Neural-network predictions (not first-principles results)

Task: estimate the ML-r2SCAN result for the La_Ni + Ni_La antisite pair in intermetallic La$_{7}$Ni$_{17}$ (space group #5) (charge: 0).
Answer: close anti-site pair energy 2.26 eV

Task: estimate the ML-r²SCAN+rVV10 result for hexagonal Ti$_{2}$AlC(0001) on an orthorhombic BaTiO$_{3}$(010) substrate (remark: this method failed a lab check).
Answer: W$_{sep}$ 2.64 J/m²

Q: What does ML-r²SCAN+rVV10 give for amorphous Ga$_{0.28}$Te$_{0.59}$S$_{0.13}$ (remark: a learned potential made the glass)?
A: The formation energy relative to the pure elements is -0.25 eV/atom.

Q: What does ML-r2SCAN give for intermetallic Sc$_{2}$Pd$_{2}$Sn (space group #127)?
A: The resistivity ρ at 300 K is 28.9 μΩ·cm.